Surrogate-model predictions

* zinc blende SiGe, pair made of vanadium substituting for Ge and Pd substituting for Ge, an ordered alloy: ML-predicted HSE06 hybrid DFT pairing energy for (Pd_Ge–vanadium_Ge)⁻² formed from Pd_Ge⁻¹ + vanadium_Ge⁻¹ (energy released on pairing) 0.07 eV
* θ-Al₂O₃ [C2/m, #12], Y-Ti pair (YAl–TiAl): estimated HSE06 hybrid DFT pairing energy for neutral defects (energy released on pairing) 0.09 eV
* monoclinic HfO₂, Cr-vacancy pair (Crᵢ–V_O): ML-HSE06 hybrid DFT (remark: shallow levels aren't counted) E(0/-1) - E_VBM 4.91 eV
* wurtzite GaN [P6₃mc, #186], P-Ga pair (PN–GaN): estimated HSE06 hybrid DFT pairing energy for (Ga_N–P_N)⁻¹ formed from Ga_N⁻¹ + P_N⁰ (energy released on pairing) 0.33 eV
* wurtzite BeO [P63mc], Na on Be's site next to interstitial H: ML-HSE06 hybrid DFT (remark: shallow levels aren't counted) E(+1/0) - E_VBM 0.35 eV
* diamond-cubic Ge [Fd-3m], Cl on Ge's site next to interstitial N: surrogate HSE06 hybrid DFT (remark: shallow levels aren't counted) E(+2/+1) - E_VBM 0.29 eV
* wurtzite AlN, Sn-Ga pair (SnAl–GaN): ML-HSE06 hybrid DFT (remark: shallow levels aren't counted) E(+1/0) - E_VBM 2.78 eV
* orthorhombic Si₂N₂O, C diffusing interstitially, neutral: surrogate HSE06 hybrid DFT migration barrier 1.66 eV
* ZnSe [F-43m], Ta migration by the vacancy mechanism, zinc-blende, on Zn's site, paired with a vacancy of Zn, charge +1: ML-estimated r2SCAN meta-GGA migration barrier 1.7 eV
* zinc blende GaAs [F4̄3m, #216], Co-Cl pair (Coᵢ–Clᵢ): surrogate HSE06 hybrid DFT pairing energy for neutral defects (energy released on pairing) 1.32 eV
* HfSiO4 [I41/amd], vanadium migration by the interstitial mechanism, zircon-type, charge +3: surrogate HSE06 hybrid DFT migration barrier 0.72 eV
* cubic diamond (C), O-Mg pair (Oᵢ–Mg_C): ML-HSE06 hybrid DFT pairing energy for (Mg_C–Oᵢ)⁻² formed from Mg_C⁻² + Oᵢ⁰ (energy released on pairing) 1.65 eV
* zinc blende InP, Sr–vacancy pair moving on the In sublattice, -4 charge state: ML-r2SCAN meta-GGA migration barrier 1.93 eV
* zinc-blende AlAs [F-43m], Mo on Al's site next to Si on Al's site: ML-predicted HSE06 hybrid DFT (remark: shallow levels aren't counted) E(+2/+1) - E_VBM 0.86 eV
* diamond-cubic Si, Y–vacancy pair moving on the Si sublattice, neutral: ML-HSE06 hybrid DFT migration barrier 2.77 eV
* zinc blende GaP [F4̄3m, #216], F-S pair (Fᵢ–S_P): ML-HSE06 hybrid DFT pairing energy for (S_P–Fᵢ)⁰ formed from S_P⁺¹ + Fᵢ⁻¹ (energy released on pairing) 0.59 eV
* 4H-SiC, pair made of vanadium substituting for Si and S substituting for Si: ML-predicted HSE06 hybrid DFT (remark: shallow levels aren't counted) E(+1/0) - E_VBM 2.21 eV
* zinc blende ZnS [F4̄3m, #216], Ti-Be pair (TiZn–BeZn): ML-predicted HSE06 hybrid DFT pairing energy for (Be_Zn–Ti_Zn)⁻¹ formed from Be_Zn⁰ + Ti_Zn⁻¹ (energy released on pairing) 0.12 eV
* h-BN, B-As pair (BN–AsN): ML-estimated HSE06 hybrid DFT pairing energy for (As_N–B_N)⁺² formed from As_N⁺¹ + B_N⁺¹ (energy released on pairing) 1.69 eV
* rhombohedral perovskite LaAlO₃, Nb-Hf pair (NbLa–HfAl): ML-predicted HSE06 hybrid DFT pairing energy for (Hf_Al–Nb_La)⁺³ formed from Hf_Al⁺¹ + Nb_La⁺² (energy released on pairing) 0.03 eV
* cubic In₂O₃, S-Al pair (SO–AlIn): ML-predicted HSE06 hybrid DFT (remark: shallow levels aren't counted) E(+4/+2) - E_VBM 1.01 eV
* C-type Y₂O₃, F-Sb pair (Fᵢ–Sb_Y): surrogate HSE06 hybrid DFT (remark: shallow levels aren't counted) E(-1/-3) - E_VBM 5.04 eV
* fluorite CaF₂, Na-Re pair (Naᵢ–Re_Ca): ML-estimated HSE06 hybrid DFT pairing energy for (Re_Ca–Naᵢ)⁻¹ formed from Re_Ca⁻² + Naᵢ⁺¹ (energy released on pairing) 1.65 eV
* beta-Ga₂O₃ [C2/m, #12], Sn-Ag pair (SnGa–AgGa): ML-predicted HSE06 hybrid DFT pairing energy for (Ag_Ga–Sn_Ga)⁻¹ formed from Ag_Ga⁻² + Sn_Ga⁺¹ (energy released on pairing) 0.85 eV